Machine-learning estimates for real and hypothetical materials (not calculations):

ML-r²SCAN gives AsInMg₂N₄ (Pmn2₁, #31) a mh of 1.80 m₀.
ML-r²SCAN gives Ga₂LaS₈ScSr₂ (P2₁, #4) a mh of 1.22 m₀.
ML-r²SCAN gives Ga₂HgSe₃ (C2/m, #12) a mh of 0.69 m₀.
ML-r2SCAN+rVV10 predicts that ErITe (Cm, #8) has a mh of 0.55 m₀.